Predictions of a model fitted to DFT for possibly hypothetical materials

Q: What does ML-HSE06 give for amorphous silicon tantalum aluminum oxide (Ta/(Si+Ta+Al) = 0.26, Al/(Si+Ta+Al) = 0.18) (remark: a learned potential made the glass)?
A: The predicted gap with tail states is 5.0 eV.

Q: What does ML-r2SCANh give for MgBe4(SiN2)5 [Pbcm]?
A: The high-frequency dielectric constant ε∞ is 4.0.

Q: What does ML-HSE06 with spin–orbit coupling give for the Cd0.375Zn0.625Se/InP heterojunction (substrate: Zn0.25Cd0.75Se(001)) (remark: this method failed a lab check)?
A: The valence-band offset (Zn0.625Cd0.375Se minus InP) is -0.3 eV.

Q: What does ML-r2SCAN+rVV10 give for a-Si–Te–Se (6 at.% Si, 32 at.% Te and 62 at.% Se) (remark: a learned potential made the glass)?
A: The modulus of elasticity is 15 GPa.

Task: estimate the ML-r2SCAN+rVV10 with HSE06 band edges result for SrTiO3 (110) grown on WSe2 (0001).
Answer: valence-band offset (SrTiO3 minus WSe2) -2.1 eV

Task: estimate the ML-r2SCAN+rVV10 result for Pm-3m KMgF3(110) on Fm-3m Cu(100) (remark: this method failed a lab check).
Answer: work per unit area to separate the interface into two free surfaces 0.7 J/m^2

Q: What does ML-r²SCAN give for Cu7Ag [P63/mmc]?
A: The predicted E_gap is 0.0 eV.

Task: estimate the ML-r²SCAN result for SrC2 [No. 139].
Answer: electron band mass 0.5 m_0